According to ML-r2SCAN, amorphous Co41Fe27Zr32 (remark: a learned potential made the glass; the modulus is about 15% above a fully relaxed glass's) has a modulus of elasticity of 115 GPa.

At the ML-r2SCAN+rVV10 level, amorphous 59.1Nb2O5–22.7Ta2O5–18.2ZrO2 (mol%) (remark: a learned potential made the glass) shows a modulus of elasticity of 75 GPa.

At the ML-r2SCAN+rVV10 level, amorphous Ge41S41Te18 (remark: a learned potential made the glass) shows a modulus of elasticity of 24.6 GPa.

According to ML-r2SCAN+rVV10, amorphous Hf oxynitride with 14% N (remark: a learned potential made the glass) has a modulus of elasticity of 158 GPa.